Formula, Theory, Remark, Band offset VBM(Zn0.3125Cd0.6875Te) − VBM(In0.625Al0.375Sb) [eV]
"ZnCdTe (Zn fraction 0.3125)/InAlSb (In fraction 0.625) heterojunction, pseudomorphic on InAs(001)", ML-HSE06 + spin-orbit coupling, this method failed a lab check, -0.63